amorphous Zr0.79Al0.21OxNy (N/(N+O) = 0.49) / ML-r²SCAN (remark: a learned potential made the glass) / static relative permittivity: 25.6
amorphous Si0.62La0.29B0.09OxNy (N/(N+O) = 0.11) / ML-r²SCAN (remark: a learned potential made the glass) / static relative permittivity: 10.0
amorphous Ge0.38Sn0.37Te0.25O2 / ML-r²SCAN (remark: a learned potential made the glass) / static relative permittivity: 11.9
amorphous Zr0.26Sn0.26In0.25Ga0.23O1.76 / ML-r²SCAN (remark: a learned potential made the glass) / static relative permittivity: 16.2
amorphous Na0.36La0.32Ta0.32O1.46 / ML-r²SCAN (remark: a learned potential made the glass) / static relative permittivity: 17.1
amorphous Si$_{14.8}$Al$_{11.6}$Ge$_{8.8}$O$_{64.7}$ / ML-r²SCAN (remark: a learned potential made the glass) / static relative permittivity: 5.42
amorphous Si0.6B0.27Li0.13O1.67 / ML-r²SCAN (remark: a learned potential made the glass) / static relative permittivity: 4.28
amorphous Sb69Zn31 oxide / ML-r²SCAN (remark: a learned potential made the glass) / static relative permittivity: 14.6